Predictions of a model fitted to DFT for known or invented materials

formula & theory & remark & W_sep [J m-2] \\
\hline
F-43m NiMnSb(100) on C2/c SnNb2O6(100) & ML-r²SCAN+rVV10 & this method failed a lab check & 1.19 \\
lithium sulfide (110) [Fm-3m] on an Ag3Sn(001) [Pmmn] substrate & ML-r²SCAN+rVV10 & this method failed a lab check & 0.70 \\